# Learned estimates of DFT results for real and hypothetical materials

With ML-r²SCAN+rVV10, we obtain for Sc₅O₂ (space group No. 15) a predicted band gap E_g of 0.00 eV.